Estimated by a model fitted to DFT

Q: What does ML-r2SCAN+rVV10 give for body-centered cubic Mo(100) deposited on face-centered cubic Pd(100)?
A: The interfacial work of separation is 4.9 J m⁻².

Task: estimate the ML-r2SCAN+rVV10 result for cubic Laves phase LuIr₂(110) deposited on orthorhombic Ru₂Si(100).
Answer: interfacial work of separation 5.1 J m⁻²

Task: estimate the ML-r2SCAN+rVV10 result for trigonal SiO₂(011̄1) deposited on cubic perovskite RbCaF₃(100).
Answer: interfacial work of separation 1.7 J m⁻²

Task: estimate the ML-r2SCAN+rVV10 result for orthorhombic CaAg(001) deposited on tetragonal SrHCl(001) (remark: this method failed a lab check: work of separation).
Answer: interfacial work of separation 0.3 J m⁻²